Surrogate-model predictions

* wurtzite AlN [P63mc], Mn on Al's site next to Sn on Al's site: ML-estimated HSE (remark: shallow levels aren't counted) trap level E_t − E_v (0/+) 1.78 eV
* zircon-type HfSiO₄, silver–vacancy defect pair (Ag_Hf–v_Hf): ML-estimated HSE (remark: shallow levels aren't counted) trap level E_t − E_v (−/0) 1.04 eV
* rutile GeO₂, hafnium–chromium defect pair (Hf_Ge–Crᵢ): ML-HSE (remark: shallow levels aren't counted) trap level E_t − E_v (0/+) 3.28 eV
* c-BAs, hafnium–tin defect pair (Hf_B–Sn_B): ML-estimated HSE (remark: shallow levels aren't counted) trap level E_t − E_v (+/2+) 1.68 eV
* zinc-blende GaAs [F-43m], interstitial Be next to interstitial Li: surrogate HSE (remark: shallow levels aren't counted) trap level E_t − E_v (+/3+) 0.58 eV
* 4H-SiC, silicon-site vanadium next to silicon-site vanadium: ML-estimated HSE (remark: shallow levels aren't counted) trap level E_t − E_v (−/0) 2.03 eV
* monoclinic HfO2 [P21/c], Ni on Hf's site next to Sr on Hf's site: ML-estimated HSE (remark: shallow levels aren't counted) trap level E_t − E_v (3−/2−) 2.24 eV
* wurtzite ZnO, copper–oxygen defect pair (Cu_Zn–Oᵢ): surrogate HSE (remark: shallow levels aren't counted) trap level E_t − E_v (0/+) 0.72 eV
* m-ZrO₂, fluorine–iron defect pair (Fᵢ–Feᵢ): estimated HSE (remark: shallow levels aren't counted) trap level E_t − E_v (2−/−) 5.18 eV
* β-Ga2O3 [C2/m], Zn on Ga's site next to interstitial N: ML-predicted HSE (remark: shallow levels aren't counted) trap level E_t − E_v (−/0) 2.96 eV
* wurtzite GaN, sodium–nitrogen defect pair (Na_Ga–Nᵢ): ML-HSE (remark: shallow levels aren't counted) trap level E_t − E_v (−/0) 1.48 eV
* alpha-quartz SiO₂, tin–vacancy defect pair (Sn_Si–v_Si): surrogate HSE (remark: shallow levels aren't counted) trap level E_t − E_v (−/0) 3.19 eV
* InGaZnO₄ [P2/m, monoclinic], aluminum–beryllium defect pair (Al_Zn–Be_Ga), modeled as an ordered alloy: surrogate HSE (remark: shallow levels aren't counted) trap level E_t − E_v (0/+) 0.41 eV
* zinc blende AlAs [F-43m, cubic], vacancy–vacancy defect pair (v_Al–v_Al): ML-HSE (remark: shallow levels aren't counted) trap level E_t − E_v (3−/2−) 1.59 eV
* zinc-blende SiGe [F-43m], Ni on Si's site next to Zn on Si's site, an ordered alloy: estimated HSE (remark: shallow levels aren't counted) trap level E_t − E_v (3−/2−) 0.93 eV
* Si-I, silver–vacancy defect pair (Ag_Si–v_Si): surrogate HSE (remark: shallow levels aren't counted) trap level E_t − E_v (0/+) 0.14 eV
* tetragonal SrTiO₃ [I4/mcm, tetragonal], cadmium–indium defect pair (Cd_Sr–In_Sr): surrogate HSE (remark: shallow levels aren't counted) trap level E_t − E_v (0/+) 3.38 eV
* ordered Hf₀.₅Zr₀.₅O₂ [Pc, monoclinic], magnesium–vacancy defect pair (Mg_Zr–v_O), modeled as an ordered alloy: surrogate HSE (remark: shallow levels aren't counted) trap level E_t − E_v (2−/−) 4.56 eV
* hexagonal La₂O₃ [P-3m1, trigonal], titanium–titanium defect pair (Ti_La–Ti_La): surrogate HSE (remark: shallow levels aren't counted) trap level E_t − E_v (2−/−) 4.56 eV
* sapphire (Al₂O₃), copper–hydrogen defect pair (Cuᵢ–Hᵢ): ML-predicted HSE (remark: shallow levels aren't counted) trap level E_t − E_v (2+/3+) 2.17 eV
* zinc blende ZnSe, carbon–copper defect pair (C_Se–Cu_Zn): surrogate HSE (remark: shallow levels aren't counted) trap level E_t − E_v (3−/2−) 1.84 eV
* α-SnO [P4/nmm, tetragonal], chlorine–chlorine defect pair (Clᵢ–Clᵢ): ML-predicted HSE (remark: shallow levels aren't counted) trap level E_t − E_v (0/2+) 0.15 eV
* hexagonal BN, boron-site yttrium next to a vanadium interstitial: ML-HSE (remark: shallow levels aren't counted) trap level E_t − E_v (0/+) 3.81 eV
* cubic CeO₂, nitrogen–niobium defect pair (N_O–Nb_Ce): ML-HSE (remark: shallow levels aren't counted) trap level E_t − E_v (4+/5+) 1.21 eV
* wurtzite BeO, boron–nitrogen defect pair (B_Be–Nᵢ): ML-estimated HSE (remark: shallow levels aren't counted) trap level E_t − E_v (2−/0) 6.88 eV
* rhombohedral LaAlO₃, arsenic–barium defect pair (As_Al–Ba_Al): ML-predicted HSE (remark: shallow levels aren't counted) trap level E_t − E_v (2+/3+) 0.73 eV
* cubic Y₂O₃ [Ia-3, cubic], germanium–zinc defect pair (Ge_Y–Zn_Y): surrogate HSE (remark: shallow levels aren't counted) trap level E_t − E_v (+/2+) 0.77 eV
* cubic diamond (C), antimony–hydrogen defect pair (Sb_C–Hᵢ): estimated HSE (remark: shallow levels aren't counted) trap level E_t − E_v (+/2+) 1.13 eV